In place of calculations or measurements, all entries below give a machine-learned model's estimate of what the named method would yield. Some random noise has been added.

For Ni in an interstitial position neighboring substitutional N in diamond cubic elemental silicon, the ML-estimated DFT-HSE06 binding energy (positive if they attract) (between neutral defects) is 0.94 eV.
For reference, the ML-estimated DFT-HSE06 binding energy (neutral pair from neutral constituents, positive if bound) for a pair made of interstitial vanadium and interstitial Sc in zinc-blende SiGe (F-43m, an ordered alloy) is about 0.9 eV.
At the ML-estimated DFT-HSE06 level, the binding energy (positive if they attract) (between neutral defects) for the S-Ta pair (S_{Si}–Ta_{Si}) in zinc-blende Si0.5Ge0.5 (F-43m, compositionally ordered alloy) is 0.7 eV.
In ML-estimated DFT-HSE06, the pair binding energy for neutral pair from neutral constituents (positive means attraction) associated with a Zn-for-Ge substitution neighboring Ru at an interstitial site in zincblende Si0.5Ge0.5 (alloy with ordered site occupancy) is about 1.61 eV.
System: the Au-Ni pair (Au(i)–Ni(Ge)) in zinc-blende Si0.5Ge0.5 (ordered mixed crystal); functional: ML-estimated DFT-HSE06; binding energy (positive if they attract) (between neutral defects): 2.2 eV.
